crystal, space group, system, method, remark, result
Ga3Te2S, C2/m, "Te vacancy, in the growth that favours it most", ML-r2SCAN+rVV10 with HSE06 band edges, further charges may be stable, formation energy with Fermi level in mid gap 1.5 eV
Pt4Fe8Y9Ca3C12, Cm, -, ML-DFT-r2SCAN, -, estimated band gap 0.0 eV
SnCoK2O4, I-4, -, ML-r2SCAN+U, -, mean electron effective mass 0.4 m_e
Tb8Sr3Ba6Sb4O27, R32, -, ML-DFT-HSE06, -, electronic permittivity 4.0
Cu5Gd(110) slab, P2/m, -, ML-DFT-r2SCAN, -, work function 3.7 eV
SrMoO4, P2/c, -, ML-DFT-r2SCAN, -, estimated band gap 3.3 eV
Fdd2 PdF4(100) on P63/mmc SrIn2P2(0001), -, -, ML-r2SCAN+rVV10, this method failed a lab check, work of separation 3.8 J/m²
amorphous SnTe (atomic ratio Sn:Te = 52:48), -, -, ML-r2SCAN+rVV10, a learned potential made the glass, Young's modulus 27 GPa
Ta5Si3 on a F-terminated diamond(110) substrate, -, -, ML-r2SCAN with HSE06 band edges, this method failed a lab check, electron barrier 1.0 eV
Y2ScAs3, P-3m1, -, ML-DFT-r2SCAN, -, plasma frequency 2.1 eV
W3Fe2Si3, P63/mcm, (10-10) surface, ML-DFT-r2SCAN, -, work function 4.9 eV
ordered Hf0.8Ti0.2N, I4/m, -, ML-DFT-r2SCAN, -, formation energy -1.9 eV/atom